Predictions of a model fitted to DFT for real and hypothetical materials (not first-principles results).

BeP2 in C2/c; ML-DFT-r2SCAN; predicted band gap: 1.07 eV
F20P2Sr7 in C2/m; ML-DFT-r2SCAN; electronic permittivity: 2.29
Ag3PS4 in Pmn2_1, interstitial S; ML-r2SCAN with HSE06 band edges (remark: further charges may be stable); transition level above valence band (0/-1): 1.62 eV
In3Mg4S16Sc5 in P-4m2, (001) facet; an ML model of the study of adsorption in HSE06 (starting from r2SCAN+rVV10's structures); adsorption energy of H by HSE06: 0.52 eV
Ba2Zn3Ag4Al in Im-3m; ML-DFT-r2SCAN; predicted band gap: 0.00 eV
Pt(111) in contact with CrB-type YSi(010); ML-r2SCAN+rVV10 (remark: this method failed a lab check); work of separation: 3.96 J/m²
Ba2Ca4I3Mn6 in P-6m2, (0001) facet; ML-DFT-r2SCAN; surface energy: 0.27 J/m2
B2F14O2SiTi2 in P-1; ML-DFT-HSE06; predicted band gap: 6.06 eV
Ge3O(OH)2F2 in C2/m, (201) surface, from the bulk band edges; ML-DFT-HSE06; ionization energy: 6.77 eV
amorphous Zr67Cu18Nb15 oxide; ML-r2SCAN+rVV10 (remark: a learned potential made the glass); density: 5.45 g/cm³
CuZn(110) in contact with niobium monoxide-type NbO(110); ML-r2SCAN+rVV10 (remark: this method failed a lab check); work of separation: 2.56 J/m²
Mg3SSe2 in Cc, substitutional Li on the Mg site; ML-r2SCAN+rVV10 with HSE06 band edges (remark: further charges may be stable); transition level above valence band (+1/0): 0.51 eV
O12Sr4TiZr3 in I4mm, (Ti_Zr + Zr_Ti) defect complex, charge: 0; ML-DFT-r2SCAN; energy to exchange two nearby atoms: -0.21 eV
a-Si0.69B0.31O1.43N0.27; ML-r2SCAN+rVV10 (remark: a learned potential made the glass); formation energy: -2.49 eV/atom
Al2Zn3 in I4/mmm; ML-DFT-r2SCAN; bulk modulus: 89 GPa
Ba3Ca3O16Sb2V2 in Cmc2_1, (100) facet; ML-DFT-r2SCAN; ionization energy: 5.64 eV
Pb15RhSe32 in P1, (11-2) facet; ML-DFT-r2SCAN; surface energy: 0.26 J/m2
ordered AlP0.2As0.8 in Pm; ML-DFT-r2SCAN; electronic permittivity by r2SCAN: 8.1
amorphous Al42Y32Si20B6 oxide; ML-r2SCAN with HSE06's shift (remark: a learned potential made the glass; this method failed a lab check); predicted Tauc gap: 6.14 eV
junction between β-Al0.25In0.5Ga1.25O3 and β-Al0.75In0.5Ga0.75O3 (substrate: β-In0.25Ga1.75O3(010)); an ML model of a dielectric-dependent hybrid+SOC (remark: this method failed a lab check); electron barrier from the first layer into the second: 0.27 eV
junction between InxGa1−xSb (x = 0.125) and Hg0.5Zn0.5S0.9375Se0.0625 (substrate: Al0.625Ga0.375As(001)); ML-HSE06+SOC (remark: this method failed a lab check); hole barrier from the first layer into the second: 1.94 eV
crystalline Pt3W electrode on amorphous HfO2, interfacial oxygen 2 nm⁻²; ML-DFT-r2SCAN (remark: a learned potential made the glass; this method failed a lab check); effective work function: 5.02 eV
CdIn4P4Se in R3m, H at an interstitial site, in the growth limit that most favours this defect; ML-r2SCAN+rVV10 with HSE06 band edges (remark: further charges may be stable); formation energy with Fermi level in mid gap: 1.28 eV
K(110) on TiO2(100) (rutile structure); ML-r2SCAN+rVV10 with HSE06 band edges; electron barrier: 0.17 eV